Rough figures, taken from calculations and perturbed at random

Fe on Ga's site next to interstitial Li in beta-Ga2O3 [C2/m] was studied in approximate HSE, where its pairing energy (neutral defects, > 0 is attractive) equals 0.89 eV.
Within approximate HSE, a complex of silicon incorporated on the boron sublattice and oxygen incorporated on the nitrogen sublattice in boron nitride (BN) [#216] is found to have a pairing energy (O_N[-] + Si_B[+] -> (O_N-Si_B)[0], > 0 is attractive) of 1.77 eV.
Within approximate HSE, Ti on Zr's site next to a vacancy of Zr in monoclinic ZrO2 [P21/c] (remark: some electrons of Ti_Zr–v_Zr(-5) may be the host's own; Ti_Zr–v_Zr(-5) may not be converged; Ti_Zr–v_Zr can rearrange into a lower defect; v_Zr can rearrange into a lower defect) is found to have a pairing energy (Ti_Zr[-] + Va_Zr[4-] -> (Ti_Zr-Va_Zr)[5-], > 0 is attractive) of -0.43 eV.
Hf on Si's site next to interstitial K in alpha-quartz SiO2 [P3221] was studied in approximate HSE, where its pairing energy (Hf_Si[0] + K_i[+] -> (Hf_Si-K_i)[+], > 0 is attractive) equals 0.31 eV.
Within approximate HSE, Si on Ge's site next to Si on Ge's site in diamond-cubic Ge [Fd-3m] is found to have a pairing energy (Si_Ge[0] + Si_Ge[0] -> (Si_Ge-Si_Ge)[0], > 0 is attractive) of -0.49 eV.
F on O's site next to N on O's site in Si2N2O [Cmc21] was studied in approximate HSE, where its pairing energy (F_O[+] + N_O[0] -> (F_O-N_O)[+], > 0 is attractive) equals 0.24 eV.
A complex of fluorine incorporated on the oxygen sublattice and fluorine incorporated on the oxygen sublattice in ordered Hf0.5Zr0.5O2 [#7] (ordered alloy phase) was studied in approximate HSE, where its pairing energy (F_O[-] + F_O[-] -> (F_O-F_O)[2-], > 0 is attractive) equals 0.84 eV.
A complex of nitrogen at an interstitial site and nitrogen at an interstitial site in monoclinic hafnium oxide [#14] was studied in approximate HSE (remark: N_i–N_i(+6) may not be converged; N_i can rearrange into a lower defect), where its pairing energy (N_i[3+] + N_i[3+] -> (N_i-N_i)[6+], > 0 is attractive) equals -0.79 eV.
A complex of nitrogen incorporated on the oxygen sublattice and lithium incorporated on the magnesium sublattice in magnesium oxide (MgO) [#225] was studied in approximate HSE (remark: N_O(+4) may not be converged), where its pairing energy (Fermi level at the valence band maximum, > 0 is attractive) equals 3.12 eV.
Within approximate HSE, a complex of a vacant silicon site and phosphorus incorporated on the silicon sublattice in hafnium silicate (HfSiO4) [#141] (remark: P_Si–v_Si(+1) can rearrange into a lower defect; P_Si–v_Si can rearrange into a lower defect; v_Si(0) can rearrange into a lower defect; v_Si can rearrange into a lower defect) is found to have a pairing energy (P_Si[+] + Va_Si[0] -> (P_Si-Va_Si)[+], > 0 is attractive) of -0.35 eV.
Within approximate HSE, Si on In's site next to Zr on In's site in bixbyite In2O3 [Ia-3] is found to have a pairing energy (neutral defects, > 0 is attractive) of -0.1 eV.
Within approximate HSE, a complex of sodium incorporated on the zinc sublattice and fluorine incorporated on the oxygen sublattice in wurtzite zinc oxide (remark: a level of Na_Zn may be missing) is found to have a pairing energy (F_O[+] + Na_Zn[-] -> (F_O-Na_Zn)[0], > 0 is attractive) of 1.2 eV.
Within approximate HSE, Mo on W's site next to P on Se's site in 2H-WSe2 [P63/mmc] is found to have a pairing energy (Fermi level at the conduction band minimum, > 0 is attractive) of 0.07 eV.
A complex of silicon incorporated on the aluminum sublattice and magnesium incorporated on the aluminum sublattice in θ-alumina [#12] was studied in approximate HSE, where its pairing energy (neutral defects, > 0 is attractive) equals 7.17 eV.
A complex of a vacant gallium site and a zinc antisite on the gallium site in IGZO (InGaZnO4) [#10] (ordered alloy phase) was studied in approximate HSE (remark: Zn_Ga–v_Ga(+1) can rearrange into a lower defect; the host may rearrange around Zn_Ga–v_Ga(+1); the host may rearrange around v_Ga(0); v_Ga can rearrange into a lower defect), where its pairing energy (Zn_Ga[+] + Va_Ga[0] -> (Zn_Ga-Va_Ga)[+], > 0 is attractive) equals 1.46 eV.
Within approximate HSE, a complex of hydrogen at an interstitial site and nitrogen incorporated on the oxygen sublattice in cubic scandium oxide [#206] is found to have a pairing energy (neutral defects, > 0 is attractive) of 4.69 eV.